crystal; space group; case; theory; remark; result
O₅Sb₂Si(010) slab; Cmc2₁; from the bulk band edges; ML-r2SCAN meta-GGA; -; ionization potential (IP) 6.10 eV
Si₀.₅₁Hf₀.₄Ta₀.₀₉O₀.₈₁₈N₀.₈₁₈ glass; -; -; ML-r²SCAN+rVV10; a learned potential made the glass; E_form -2.24 eV/atom